Estimates, from a fitted model

# ML-estimated cell parameter a [ångströms]; ML-estimated volume per atom [Å³]; ML-estimated highest phonon frequency [cm-1]
Na6Ga0.25Fe1.75C4SO16 (Fd-3) | 12.9 11.81 1612
SmRh3Ga2 (P6/mmm) | 5.74 16.74 289
NiPdGePt (Fm-3m) | 4.45 13.55 237
BaIn0.12Sn2.88 (P63/mmc) | 8.8 31.7 160
Nd2BiSbO7 (Fd-3m) | 10.2 14.37 712
ErSi2 (Fm-3m) | 4.12 17.73 396
Ba2O6SeZn (Fm-3m) | 8.3 13.09 718
Na0.2Ca0.8Cu3Ru4O12 (Im-3) | 7.4 10.16 673
LaCo2 (Fd-3m) | 7.3 16.84 228
CuTe3I (R-3m) | 8.1 31.6 190
Er2CoGe2Ni4 (I4/mmm) | 5.95 14.94 281
Lu8H15C3IO25 (P6_3) | 9.1 10.77 3155
YGeMg (P6_3mc) | 5.01 22.2 289
SrHoFeCuO5 (P4mm) | 3.84 12.15 656
Pr2Fe2Br (P6_3/mmc) | 4.23 23.3 233
BaGdO3 (R-3c) | 5.33 16.58 506
(NH4)2PtF6 (Fm-3m) | 7.0 8.81 2579
Ba3Ta2ZnS9 (P-3m1) | 6.8 23.8 433
CuFeO2F (P6_3/mmc) | 4.39 11.04 706
Sn6IrCl3 (R-3c) | 9.7 25.7 246
KRuO2 (R-3m) | 3.54 13.73 628
SnGdCo4 (P6/mmm) | 5.49 15.10 293
HoAg3Cr4O12 (Im-3) | 7.9 10.88 743
TbNi4P2 (P4_2/mnm) | 7.4 13.08 382
Ga4LiRh (I4/mcm) | 6.7 15.51 353
Ba0.95Sr0.05NaBi (P-62m) | 9.0 36.2 165
La2TeOF2 (R-3m) | 4.21 20.0 457
ZrGa4Mo2 (I4/mmm) | 7.3 15.94 298
Zr0.91V0.09Si2 (P6/mmm) | 4.31 16.15 427
CaGd7I12 (R-3) | 10.3 37.8 189
DyAg0.8Li0.2Ge (P-62m) | 7.6 20.5 270
BaSrBiF (P4/nmm) | 4.89 31.3 198